Estimates, from a fitted model

Each compound, then its ML-estimated E_g [electron volts]
Ca0.8Mg0.2RuO3, 0.36
LiYb(PSe3)2, 1.3
RbScSe2, 2.4
Cs3B6BrO10, 6.4
CeBS2.88O0.12, 2.4
Pbca CoPSe, 0.38
MgSeO3, 5.4
BIrO3, 2.7
P63mc Rb5.7Cs0.3MnS4, 2.6
BiGe2I3Se2, 1.5
Cs3KS2, 3.2
Sr2Y2MgPtO8, 2.9
KSmSiSe4, 2.6
AgCuPS4, 2.1
Fm-3m Cs1.9K0.1NaDyCl6, 6.8
Ca2CoMoO6, 1.5
P42/mnm S0.2Sn0.8O2, 4.0
P0.01As0.99S, 2.4
In2CuAgS4, 1.5
AgCaAlF6, 6.2
Ba4Tb2Fe3Ni2O16, 1.1
CsCu2As0.25Sb0.75Se6, 1.2
CdO0.9F0.1, 2.7
Sm2W4O15, 3.8
Pbam ErAl2O5, 6.3
Sb2S1.8Se1.2, 1.4
CuAl0.21Ga0.79Te2, 1.4
Rb3YMoW3O12, 1.3
K0.2Li0.8F, 11.9
Tl2BaSnTe4, 0.77
PrBiAs2O8, 3.6
Bi2Te3Ge, 0.16